Machine-learning estimates for real and hypothetical materials:

Within ML-r2SCAN+rVV10 with HSE06 band edges, the cubic strontium fluoride (110)/tetragonal copper gallium telluride (110) heterojunction is found to have a valence offset (film less substrate) of -5.4 eV.
Within ML-r2SCAN with HSE06's shift, melt-quenched amorphous Sn–Hf–Si–O (23.3 at.% Sn, 5.3 at.% Hf, 4.7 at.% Si and 66.7 at.% O) (remark: a learned potential made the glass; this method failed a lab check) is found to have an estimated Tauc gap of 3.0 eV.